Estimates, from a fitted model

# ML-estimated energy gap [eV]; ML-estimated dielectric constant; ML-estimated thermal conductivity [W m⁻¹ K⁻¹]; ML-estimated volume per atom [Å³]; ML-estimated indentation hardness [GPa]
Cr0.5I0.5Br3 | 1.3 5.9 0.75 32.1 1.0
antiperovskite Sr3PN [Pm-3m] | 1.3 38 2.3 25.4 4.0
Rb9As13S24 | 2.3 11 1.1 28.0 0.49
InAs0.82Sb0.18 | 0.23 16 7.6 29.0 3.4
RbMgSbS3 | 2.4 12 0.9 26.9 1.3
NaGa0.95Tb0.05Cr2O8 | 2.3 7.9 3.2 13.55 4.8
Sr0.2489Ba0.7466Pr0.003TiO3 | 3.4 480 3.1 12.61 7.1
Mg2SnSe4 | 1.8 11 1.3 25.0 2.2